# Surrogate-model predictions

crystal, symmetry, theory, remark, result
"SiO2/HfO2 (amorphous, oxide dipole layer with Ta/V = 75/25)", -, ML-r2SCAN meta-GGA, a learned potential made the glass; this method failed a lab check; the HfO2 is largely crystalline, ΔVth -0.29 V
Ti3Ni4Zn2, P-3m1, ML-r2SCAN meta-GGA, -, predicted band gap 0.0 eV